Estimated by a model fitted to DFT

At the estimated HSE06 level, substitutional Zr on the Ga sublattice beside C on the P site in zinc-blende GaP shows a fixed-charge binding energy (q = 0) of 0.6 eV.